Rough figures, taken from calculations and perturbed at random

Crystal; System; Method; Remark; Equilibrium binding energy at the valence band's top [eV]
wurtzite GaN; Li_Ga-Mg_Ga complex; approximate HSE06; the host may rearrange around Li_Ga–Mg_Ga(+1); 1.04